At the ML-r²SCAN+rVV10 level, Si13H13Cl3O2 (space group P21) shows a CBM effective mass of 2.16 m₀. According to ML-r²SCAN, without spin-orbit coupling, over all directions, Mg<sub>5</sub>TeS<sub>4</sub> (space group I4/mmm) has a CBM effective mass of 0.33 m₀. At the ML-r²SCAN+rVV10 level, Se<sub>2</sub>K<sub>3</sub>MnN<sub>9</sub>O (space group Pc) shows a CBM effective mass of 4.9 m₀. According to ML-r²SCAN+rVV10, C<sub>5</sub>H<sub>5</sub>AuClNO (space group P-1) has a CBM effective mass of 3.3 m₀. At the ML-r²SCAN level, Sr2LaRuO6 (space group P2_1/c) shows a CBM effective mass of 1.19 m₀. At the ML-r²SCAN level, LiAg<sub>5</sub>F<sub>6</sub> (space group C2/m) shows a CBM effective mass of 0.52 m₀. At the ML-r²SCAN+U+rVV10 level, MnSc2Br6 (space group C2) shows a CBM effective mass of 4.5 m₀. At the ML-r²SCAN+rVV10 level, LaPSe3S (space group P-1) shows a CBM effective mass of 0.91 m₀. According to ML-r²SCAN+rVV10, AsVO4 (space group Pnma) has a CBM effective mass of 4.6 m₀. At the ML-r²SCAN level, PbMoO<sub>4</sub> (space group I4<sub>1</sub>/a) shows a CBM effective mass of 1.58 m₀. According to ML-r²SCAN, PbMg4S5 (space group C2/m) has a CBM effective mass of 0.44 m₀. According to ML-r²SCAN+U+rVV10, Ba<sub>2</sub>SrMn<sub>2</sub>Cl<sub>12</sub> (space group C2/c) has a CBM effective mass of 13.0 m₀. According to ML-r²SCAN+rVV10, NaBrF<sub>6</sub> (space group P2<sub>1</sub>/m) has a CBM effective mass of 5.5 m₀. According to ML-r²SCAN+rVV10, Ca<sub>3</sub>Zn<sub>2</sub>As<sub>2</sub>Se<sub>2</sub> (space group R-3m) has a CBM effective mass of 0.28 m₀. At the ML-r²SCAN+U level, Na3Cu2AuO6 (space group P-1) shows a CBM effective mass of 2.29 m₀. According to ML-r²SCAN, KAlSnO<sub>4</sub> (space group P6<sub>3</sub>) has a CBM effective mass of 0.50 m₀. At the ML-r²SCAN level, KMn(SeO<sub>4</sub>)<sub>2</sub> (space group C2/m) shows a CBM effective mass of 8.8 m₀. According to ML-r²SCAN, K<sub>2</sub>CdO<sub>2</sub> (space group P2<sub>1</sub>/c) has a CBM effective mass of 0.40 m₀. According to ML-r²SCAN+U, CuCo(SO<sub>4</sub>)<sub>2</sub> (space group P2<sub>1</sub>/c) has a CBM effective mass of 9.2 m₀. At the ML-r²SCAN+rVV10, without spin-orbit coupling, over all directions level, Mg<sub>3</sub>Cr<sub>2</sub>Rh<sub>2</sub>S<sub>9</sub> (space group P2<sub>1</sub>) shows a CBM effective mass of 1.46 m₀. At the ML-r²SCAN+U level, Sr<sub>2</sub>YCoO<sub>5</sub> (space group P2<sub>1</sub>/c) shows a CBM effective mass of 39 m₀. According to ML-r²SCAN+rVV10, Nb<sub>2</sub>H<sub>9</sub>N<sub>4</sub>O<sub>5</sub>As (space group P-1) has a CBM effective mass of 4.2 m₀. According to ML-r²SCAN+U, BaMgCoF<sub>6</sub> (space group C2/c) has a CBM effective mass of 47 m₀. At the ML-r²SCAN+rVV10 level, KAgCeCl<sub>6</sub> (space group P-31c) shows a CBM effective mass of 48 m₀. According to ML-r²SCAN+rVV10, C<sub>24</sub>H<sub>16</sub>Cu<sub>4</sub>N<sub>30</sub> (space group P-1) has a CBM effective mass of 20.3 m₀. At the ML-r²SCAN+rVV10 level, Si<sub>3</sub>B<sub>3</sub>H<sub>5</sub>O<sub>5</sub> (space group Cc) shows a CBM effective mass of 2.14 m₀. According to ML-r²SCAN+rVV10, C<sub>28</sub>H<sub>30</sub>N<sub>4</sub>O<sub>14</sub>S<sub>2</sub> (space group P-1) has a CBM effective mass of 7.5 m₀. At the ML-r²SCAN level, Cs<sub>2</sub>Zn<sub>5</sub>P<sub>4</sub> (space group Cmcm) shows a CBM effective mass of 0.31 m₀. According to ML-r²SCAN, BaPdF<sub>6</sub> (space group R-3m) has a CBM effective mass of 2.63 m₀. At the ML-r²SCAN+rVV10 level, P<sub>2</sub>H<sub>21</sub>C<sub>15</sub>NO<sub>8</sub> (space group P2<sub>1</sub>3) shows a CBM effective mass of 15.6 m₀. At the ML-r²SCAN+rVV10 level, CCl<sub>4</sub>-III shows a CBM effective mass of 3.5 m₀. According to ML-r²SCAN+rVV10, Cs<sub>2</sub>NaLuI<sub>6</sub> (space group Fm-3m) has a CBM effective mass of 1.06 m₀.